Properties predicted by machine learning for known or invented materials (not first-principles results)

Calculations on monolayer HfS2 on ZrTe2 with ML-r²SCAN+rVV10 with HSE06 band edges (remark: this method failed a lab check) yield an electron barrier height of 0.29 eV.
Calculations on the (11$\bar{2}$1) surface plane of CsB$_2$C$_{12}$ (P6/m) with ML-RPBE yield an E$_{ads}$(H) from RPBE of -0.56 eV.
With ML-DFT (r2SCAN), we obtain for Sr$_2$InAsO$_6$ (P2$_1$/c) (T = 300 K) a phonon thermal conductivity of the isotopically pure crystal of 3.23 W m⁻¹ K⁻¹.
With ML-r²SCAN+rVV10, we obtain for SrSe(100) [Fm$\bar{3}$m] grown on LaRu$_2$(111) [Fd$\bar{3}$m] (remark: this method failed a lab check) an ideal work of separation (W$_{sep}$) of 1.09 J m-2.
Calculations on crystalline HfNbN2 on amorphous HfO2 with 4.5 O/nm² between them with ML-DFT (r2SCAN) (remark: a learned potential made the glass; this method failed a lab check) yield an effective workfunction Φ$_{eff}$ of 4.42 eV.
Calculations on the As$_2$S$_3$ bilayer (space group No. 2) with ML-r²SCAN+rVV10 (remark: this method failed a lab check) yield a work of adhesion (W$_{ad}$) of 0.261 J m-2.
Calculations on amorphous Si65Sc24Co11 oxynitride with 58% N with ML-DFT (r2SCAN) (remark: a learned potential made the glass) yield a low-frequency dielectric constant of 11.1.
With ML-G0W0 with spin-orbit coupling, we obtain for HTlO$_2$ (Fd$\bar{3}$m) an estimated band-gap energy of 1.45 eV.
Calculations on CaMoB$_4$ (Pbam) with ML-r²SCAN+rVV10 yield a modulus of rigidity (G) of 177 GPa.
Calculations on Pt4NiGa3 (Cm) with ML-DFT (r2SCAN) yield a ΔE$_f$ of -0.55 eV atom⁻¹.
With ML-DFT (r2SCAN), we obtain for the V$_{O}^{0}$ defect in high-temperature BaSiO$_3$ (oxygen-rich environment) a formation energy of 5.68 eV.
Calculations on Ta$_2$MnCu$_2$Te$_9$As (Cmcm) with ML-r²SCAN+rVV10 (remark: without LO-TO splitting) yield a top zone-centre optical mode of 252 cm-1.